C2MgO6V (R-3, rhombohedral) by ML-r²SCAN+U => shear modulus G 68 GPa
Ag2Ni (C2/m, monoclinic) by ML-r2SCAN meta-GGA => shear modulus G 38 GPa
N8ThZr7 (Fm-3m, cubic) by ML-r2SCAN meta-GGA => shear modulus G 146 GPa
Al2Ni3Y2 (C2/m, monoclinic) by ML-r2SCAN meta-GGA => shear modulus G 44 GPa